Machine-learning estimates, not calculations

estimated HSE06 predicts that Cl on C's site next to In on C's site in 3C-SiC (space group F-43m) has an E$_b$ (p-type limit, E$_F$ = E$_v$, positive = bound) of -0.96 eV. estimated HSE06 gives a complex of B substituting for Ga and a Cr interstitial defect in beta-Ga$_2$O$_3$ (space group C2/m) an E$_b$ (neutral defects, positive = bound) of 0.77 eV. surrogate HSE06 gives a complex of Li substituting for Ge and N substituting for O in α-quartz GeO$_2$ (space group P3$_1$21) (remark: shallow levels aren't counted) a (1−/2−) CTL below the CBM of 1.46 eV. ML-HSE06 gives a complex of an O vacancy and a Na interstitial defect in monoclinic ZrO$_2$ an E$_b$ (n-type limit, E$_F$ = E$_c$, positive = bound) of 1 eV. ML-estimated HSE06 gives Na on Zn's site next to interstitial Mn in wurtzite ZnO (space group P63mc) (remark: shallow levels aren't counted) a (3+/2+) CTL above the VBM of 0.59 eV. ML-estimated HSE06 predicts that a complex of N substituting for O and Sr substituting for In in InGaZnO$_4$ (indium gallium zinc oxide) (space group P2/m) (an ordered alloy) has an E$_b$ ((N$_{\mathrm{O}}$-Sr$_{\mathrm{In}}$)$^{3+}$ formed from N$_{\mathrm{O}}^{4+}$ + Sr$_{\mathrm{In}}^{1-}$, positive = bound) of 1.66 eV. ML-predicted HSE06 gives a complex of a C interstitial defect and a vanadium interstitial defect in Si an E$_b$ ((C$_{\mathrm{i}}$-vanadium$_{\mathrm{i}}$)$^{0}$ formed from C$_{\mathrm{i}}^{0}$ + vanadium$_{\mathrm{i}}^{0}$, positive = bound) of 2.29 eV. surrogate HSE06 predicts that a complex of As substituting for N and P substituting for Si in β-Si$_3$N$_4$ (space group P6$_3$/m) has an E$_b$ ((As$_{\mathrm{N}}$-P$_{\mathrm{Si}}$)$^{2+}$ formed from As$_{\mathrm{N}}^{1+}$ + P$_{\mathrm{Si}}^{1+}$, positive = bound) of -0.21 eV. estimated HSE06 gives a complex of Y substituting for Sn and a Li interstitial defect in tetragonal rutile SnO$_2$ an E$_b$ (neutral defects, positive = bound) of 2.73 eV. ML-predicted HSE06 gives Ag$_{\mathrm{i}}$ migration in corundum Al$_2$O$_3$ (net charge 0) a migration barrier of 1.3 eV. ML-estimated HSE06 predicts that a complex of a Ge substitutional and a Sc substitutional in diamond (C) has an E$_b$ ((Ge$_{\mathrm{C}}$-Sc$_{\mathrm{C}}$)$^{1-}$ formed from Ge$_{\mathrm{C}}^{0}$ + Sc$_{\mathrm{C}}^{1-}$, positive = bound) of -2 eV. ML-estimated HSE06 gives a complex of Zn substituting for In and a Cr interstitial defect in InP (indium phosphide) (remark: shallow levels aren't counted) a (1+/0) CTL above the VBM of 0.82 eV. ML-predicted HSE06 predicts that a complex of Cu substituting for Ga and Te substituting for P in GaP (gallium phosphide) has an E$_b$ ((Cu$_{\mathrm{Ga}}$-Te$_{\mathrm{P}}$)$^{0}$ formed from Cu$_{\mathrm{Ga}}^{1-}$ + Te$_{\mathrm{P}}^{1+}$, positive = bound) of 0.78 eV. ML-predicted HSE06 predicts that Al on B's site next to Na on B's site in h-BN (space group P63/mmc) has an E$_b$ ((Al$_{\mathrm{B}}$-Na$_{\mathrm{B}}$)$^{1-}$ formed from Al$_{\mathrm{B}}^{0}$ + Na$_{\mathrm{B}}^{1-}$, positive = bound) of 0.83 eV. ML-predicted HSE06 gives a complex of Zn substituting for Sc and Zn substituting for Sc in C-type Sc$_2$O$_3$ an E$_b$ (neutral defects, positive = bound) of 0.92 eV. surrogate HSE06 gives Ge-vacancy-assisted migration of Ge-site Mn in Ge (singly positive) a migration barrier of 1.16 eV. ML-estimated HSE06 predicts that a complex of a Ga vacancy and a vanadium interstitial defect in GaAs (gallium arsenide) has an E$_b$ ((V$_{\mathrm{Ga}}$-vanadium$_{\mathrm{i}}$)$^{0}$ formed from V$_{\mathrm{Ga}}^{1-}$ + vanadium$_{\mathrm{i}}^{1+}$, positive = bound) of 2.21 eV. ML-predicted HSE06 gives interstitial H next to interstitial Na in α-quartz SiO2 (space group P3221) an E$_b$ ((H$_{\mathrm{i}}$-Na$_{\mathrm{i}}$)$^{2+}$ formed from H$_{\mathrm{i}}^{1+}$ + Na$_{\mathrm{i}}^{1+}$, positive = bound) of -1.13 eV. ML-estimated HSE06 predicts that a complex of As substituting for Al and a C interstitial defect in AlN (aluminum nitride) has an E$_b$ ((As$_{\mathrm{Al}}$-C$_{\mathrm{i}}$)$^{2-}$ formed from As$_{\mathrm{Al}}^{0}$ + C$_{\mathrm{i}}^{2-}$, positive = bound) of 1.71 eV. estimated HSE06 gives a complex of Ta substituting for Hf and a Li interstitial defect in monoclinic HfO$_2$ (space group P2$_1$/c) an E$_b$ (E$_F$ = E$_v$ + E$_g$/2, positive = bound) of -0.13 eV. ML-r2SCAN gives W$_{\mathrm{i}}$ migration in zinc blende ZnS (singly positive) a migration barrier of 0.89 eV. ML-predicted r2SCAN gives Pt migration by the interstitial mechanism in MgO (space group Fm-3m) (rock-salt, charge +2) a migration barrier of 1.03 eV. estimated HSE06 gives a complex of Sb substituting for Hf and Se substituting for O in HfZrO$_4$ (hafnium zirconium oxide) (space group Pc) (an ordered alloy) (remark: shallow levels aren't counted) a (5+/3+) CTL above the VBM of 0.96 eV. ML-estimated r2SCAN predicts that O-vacancy-assisted migration of O-site P in bixbyite In$_2$O$_3$ (triply positive) has a migration barrier of 2.09 eV. surrogate HSE06 gives Br on O's site next to Ge on Ti's site in anatase TiO2 (space group I41/amd) an E$_b$ (E$_F$ = E$_v$ + E$_g$/2, positive = bound) of 0.19 eV. ML-predicted HSE06 gives a complex of Re substituting for La and Sn substituting for La in rhombohedral LaAlO$_3$ an E$_b$ (neutral defects, positive = bound) of 0.73 eV. estimated r2SCAN predicts that Ag-vacancy-assisted migration of Ag-site Ta in Ag has a migration barrier of 0.64 eV. ML-estimated HSE06 gives a complex of S substituting for O and an O interstitial in cuprite Cu$_2$O (remark: shallow levels aren't counted) an acceptor ionization energy (0/1−) of 1.37 eV. surrogate HSE06 gives Mo on Zn's site next to P on Te's site in ZnTe (space group F-43m) (remark: shallow levels aren't counted) an acceptor ionization energy (0/1−) of 1.04 eV. surrogate HSE06 gives Ag on Ga's site next to interstitial Mn in CuAu-I ordered InGaAs2 (space group P-4m2) (an ordered alloy) (remark: shallow levels aren't counted) a (1+/0) CTL above the VBM of 0.19 eV. ML-HSE06 gives a complex of C substituting for Si and In substituting for Ge in zinc blende SiGe (space group F$\bar{4}$3m) (an ordered alloy) an E$_b$ (p-type limit, E$_F$ = E$_v$, positive = bound) of 0.52 eV.